Neural-network predictions:

crystal & symmetry & case & method & remark & (-1/0) level relative to the valence band maximum [eV] \\
\hline
Na4MgWO6 & C2/m, No. 12 & O self-interstitial (O_i) & ML-r²SCAN with HSE06 band edges & further charges may be stable & 3.11 \\
Rb2LiFeAs2 & Ibam & Mg on Fe's site & ML-DD-RSH-CAM & further charges may be stable & 0.69 \\
Cu6Zn3Sn3Se4S8 & Cm, No. 8 & Li on the Zn site (Li_Zn) & ML-HSE & further charges may be stable & 0.06 \\
HgAs4 & P212121 & interstitial As & ML-r²SCAN with HSE06 band edges & further charges may be stable & 0.54 \\
PtO2N2 & R-3m, No. 166 & H interstitial (H_i) & ML-r²SCAN+rVV10 with HSE06 band edges & further charges may be stable & 2.68 \\
Sr3Al3Ge2SbO14 & P321 & Pt on Sb's site & ML-HSE & further charges may be stable & 1.53 \\
LiSr2ReN4 & P-1, No. 2 & Li vacancy (V_Li) & ML-r²SCAN with HSE06 band edges & further charges may be stable & 0.67 \\
InAlSb2 & R3m & Mg on In's site & ML-r²SCAN+rVV10 with HSE06 band edges & further charges may be stable & 0.03 \\
Li5TaO5 & C2/m, No. 12 & Ge on the O site (Ge_O) & ML-r²SCAN with HSE06 band edges & further charges may be stable & 3.30 \\
BaYAuTe3 & Cmcm, No. 63 & H interstitial (H_i) & ML-r²SCAN+rVV10 with HSE06 band edges & further charges may be stable & 0.55 \\
Sr2In2O5 & C2/m & N on O's site & ML-r²SCAN with HSE06 band edges & further charges may be stable & 1.61 \\
ZnWO3F2 & Cmcm, No. 63 & Li on the Zn site (Li_Zn) & ML-r²SCAN with HSE06 band edges & further charges may be stable & 1.35 \\
TiO2 & C2/m, No. 12 & Al on the Ti site (Al_Ti) & ML-r²SCAN with HSE06 band edges & further charges may be stable & 1.20 \\
NaVTcS3 & P-1, No. 2 & S vacancy (Vac_S) & ML-HSE & further charges may be stable & 0.90 \\
Nd2O3 & Ia-3, No. 206 & O vacancy (V_O) & ML-HSE & further charges may be stable; 4f levels left out & 4.89 \\
CdInAsS & R3m, No. 160 & Sn on the In site (Sn_In) & ML-HSE & further charges may be stable & 1.27 \\
zinc silver gold oxide (Zn$_4$AgAuO$_6$) & Cmcm & Zn-site K & ML-r²SCAN with HSE06 band edges & further charges may be stable & 0.49 \\
KTbS2 & R-3m, No. 166 & Pd on the S site (Pd_S) & ML-r²SCAN+rVV10 with HSE06 band edges & further charges may be stable; 4f levels left out & 2.05 \\
MgTe & P6_3/mmc, No. 194 & Cr on the Te site (Cr_Te) & ML-r²SCAN+rVV10 with HSE06 band edges & further charges may be stable & 1.03 \\
maricite-type AgMgVO4 & - & O vacancy (Vac_O) & ML-r²SCAN with HSE06 band edges & further charges may be stable & 3.20 \\
V4Cu9Ag3Te16 & P-43m, No. 215 & H interstitial (H_i) & ML-HSE & further charges may be stable & 0.62 \\
Sr4Nb2O9 & P6_3/m, No. 176 & vanadium on the Nb site & ML-r²SCAN with HSE06 band edges & further charges may be stable & 3.84 \\
Ta6O13(SeO3)2 & P6_3/m, No. 176 & Se self-interstitial (Se_i) & ML-HSE & further charges may be stable & 3.15 \\
MgAl2C2 & P-3m1 & interstitial C & ML-r²SCAN with HSE06 band edges & further charges may be stable & 1.54 \\